a (100)-oriented Ir₄Ag₇InY₁₂ surface (#65) was studied in an ML model of the study of adsorption in HSE06+D4 (starting from r²SCAN's structures), where its energy of adsorption of OH from the D4-corrected HSE06 hybrid functional equals -2.41 eV. Within ML-RPBE, the (101) surface of AgZn2GaS4 (I-42m) is found to have a H adsorption energy (RPBE) of 1.00 eV. a (111)-oriented Cu₃Pt₃O surface (#227) was studied in ML-DFT-r2SCAN, where its ΔE_H* (r2SCAN) equals -0.92 eV. a (321)-oriented bcc tantalum surface was studied in an ML model of the study of adsorption in HSE06+D4 (starting from r²SCAN's structures), where its HSE06+D4 adsorption energy of chlorine equals -2.79 eV. Within an ML model of the study of adsorption in HSE06+D4 (starting from r²SCAN's structures), a (110)-oriented PbZrNi₂ surface (#225) is found to have a HSE06+D4 adsorption energy of hydrogen of -1.05 eV. Within ML-RPBE, a (310)-oriented LaSi₂P₆ surface (#36) is found to have a RPBE adsorption energy of OH of -0.91 eV. a (001)-oriented Zn₃Ti₂Sc surface (#123) was studied in ML-RPBE, where its O adsorption energy (RPBE) equals -2.77 eV. The (201) surface of Ho2Hf2Fe (P4/mbm) was studied in an ML model of the study of adsorption in HSE06+D4 (starting from r²SCAN's structures), where its HSE06+D4 adsorption energy of hydrogen equals -1.27 eV. Within an ML model of the study of adsorption in HSE06+D4 (starting from r²SCAN's structures), a (211)-oriented Rh₃TbC surface (#221) is found to have an energy of adsorption of OH from the D4-corrected HSE06 hybrid functional of -1.54 eV. a (110)-oriented NiMg₆ surface (#63) was studied in an ML model of the study of adsorption in HSE06+D4 (starting from r²SCAN's structures), where its energy of adsorption of OH from the D4-corrected HSE06 hybrid functional equals -1.83 eV. Within ML-DFT-r2SCAN, the (10-10) surface of Ti2SiC (P63/mmc) is found to have a ΔE_H* (r2SCAN) of -0.11 eV. Within ML-DFT-r2SCAN, a (110)-oriented Rh₂LiGe surface (#225) is found to have a ΔE_C* (r2SCAN) of 1.77 eV.